Predictions of a model fitted to DFT for known or invented materials.

We ran ML-r2SCAN with HSE06 band edges on Rh2Si on 4H-SiC(000-1) (remark: this method failed a lab check) and found that its Schottky barrier Φn is 1.16 eV.
When thulium/c-BN(001) is calculated with ML-r2SCAN with HSE06 band edges (remark: this method failed a lab check; 4f levels left out), the Schottky barrier Φn is 3.44 eV.